Estimated by a model fitted to DFT

* P63/mmc Ru(0001) on R3m NiS(11-20): ML-predicted r²SCAN+rVV10 ideal work of separation (W_sep) 2.92 J m⁻²
* α-Ti3SiC2 (0001)/orthorhombic Ti3B4 (001) junction: ML-predicted r²SCAN+rVV10 ideal work of separation (W_sep) 4.11 J m⁻²
* cubic ZrN (100)/hexagonal NbB2 (0001) junction: ML-predicted r²SCAN+rVV10 ideal work of separation (W_sep) 3.31 J m⁻²
* Pa-3 PdAs2(110) on Fm-3m Rb2TeCl6(110): ML-predicted r²SCAN+rVV10 (remark: this method failed a lab check: work of separation) ideal work of separation (W_sep) 0.3 J m⁻²
* cubic VN (100)/β-WP2 (111) junction: ML-predicted r²SCAN+rVV10 ideal work of separation (W_sep) 1.79 J m⁻²
* Td-WTe2 (001)/cubic Rb2O (110) junction: ML-predicted r²SCAN+rVV10 (remark: this method failed a lab check: work of separation) ideal work of separation (W_sep) 0.48 J m⁻²
* Pm-3m Pd3Sn(111) on Ccce AuSn4(001): ML-predicted r²SCAN+rVV10 ideal work of separation (W_sep) 2.03 J m⁻²
* anti-ThCr2Si2-type La2BiO2 (101)/L21 Co2MnSn (110) junction: ML-predicted r²SCAN+rVV10 ideal work of separation (W_sep) 1.71 J m⁻²
* face-centered cubic Ag (111)/A15 Nb3Au (110) junction: ML-predicted r²SCAN+rVV10 ideal work of separation (W_sep) 2.93 J m⁻²
* cubic ThN (100)/hexagonal AlN (11-20) junction: ML-predicted r²SCAN+rVV10 (remark: this method failed a lab check: work of separation) ideal work of separation (W_sep) 3.06 J m⁻²
* cubic ZrRu (111)/orthorhombic MoO3 (100) junction: ML-predicted r²SCAN+rVV10 (remark: this method failed a lab check: work of separation) ideal work of separation (W_sep) 4.02 J m⁻²
* tetragonal PtS (001)/hexagonal CdS (11-20) junction: ML-predicted r²SCAN+rVV10 ideal work of separation (W_sep) 0.9 J m⁻²
* B2 TbMg (100)/trigonal SrMg2N2 (0001) junction: ML-predicted r²SCAN+rVV10 (remark: this method failed a lab check: work of separation) ideal work of separation (W_sep) 1.63 J m⁻²
* La(001) on SiC(11−20) (4H structure): ML-predicted r²SCAN+rVV10 (remark: this method failed its lab check) separation work 2.86 J m⁻²
* Li (110) coating on Si-terminated 312 MAX-type Ti3SiC2 (0001): ML-predicted r²SCAN+rVV10 (remark: this method has passed no lab check, and failed one on pairs that react) separation work 2.39 J m⁻²
* cubic Fe (111)/tetragonal TaAs (001) junction: ML-predicted r²SCAN+rVV10 ideal work of separation (W_sep) 4.85 J m⁻²
* cubic SrTl (111)/cubic ScAl3 (111) junction: ML-predicted r²SCAN+rVV10 ideal work of separation (W_sep) 1.76 J m⁻²
* RuAl(110) on V2C(111) (ζ-Fe2N structure): ML-predicted r²SCAN+rVV10 (remark: this method has passed no lab check, and failed one on pairs that react) separation work 3.94 J m⁻²
* hexagonal WSe2 (0001)/monoclinic HgCdO2 (010) junction: ML-predicted r²SCAN+rVV10 ideal work of separation (W_sep) 0.42 J m⁻²
* hexagonal WB2 (0001)/cubic MgPd (111) junction: ML-predicted r²SCAN+rVV10 ideal work of separation (W_sep) 3.42 J m⁻²
* B2 TiTc (111)/trigonal CaZn2P2 (10-11) junction: ML-predicted r²SCAN+rVV10 (remark: this method failed a lab check: work of separation) ideal work of separation (W_sep) 2.28 J m⁻²
* rhombohedral RbLaS2 (10-14)/tetragonal ZrO2 (100) junction: ML-predicted r²SCAN+rVV10 ideal work of separation (W_sep) 0.66 J m⁻²
* Fm-3m Cu(111) on P63/mmc Nb4AlC3(0001): ML-predicted r²SCAN+rVV10 ideal work of separation (W_sep) 4.07 J m⁻²
* orthorhombic BaPd (010)/hexagonal La (0001) junction: ML-predicted r²SCAN+rVV10 ideal work of separation (W_sep) 1.03 J m⁻²
* Be (0001) coating on rock salt-type BaO (001): ML-predicted r²SCAN+rVV10 (remark: this method failed a lab check: a work of adhesion's change between two substrates) separation work 0.72 J m⁻²
* orthorhombic PdSi (011)/hexagonal YCuO2 (10-10) junction: ML-predicted r²SCAN+rVV10 (remark: this method failed a lab check: work of separation) ideal work of separation (W_sep) 1.62 J m⁻²
* hexagonal WC (11-20)/trigonal NiTe2 (0001) junction: ML-predicted r²SCAN+rVV10 ideal work of separation (W_sep) 1.8 J m⁻²
* cubic ZrMo2 (111)/cubic Ge (111) junction: ML-predicted r²SCAN+rVV10 (remark: this method failed a lab check: work of separation) ideal work of separation (W_sep) 3.14 J m⁻²
* Fm-3m VN(100) on P6/mmm LaGa2(0001): ML-predicted r²SCAN+rVV10 ideal work of separation (W_sep) 1.93 J m⁻²
* rhombohedral NiS (11-20)/cubic ScAl3 (111) junction: ML-predicted r²SCAN+rVV10 ideal work of separation (W_sep) 2.14 J m⁻²
* hexagonal ZrB2 (10-11)/C15 NdMg2 (100) junction: ML-predicted r²SCAN+rVV10 ideal work of separation (W_sep) 2.54 J m⁻²
* Fm-3m TiC(100) on R32 Ni3Se2(01-12): ML-predicted r²SCAN+rVV10 ideal work of separation (W_sep) 0.75 J m⁻²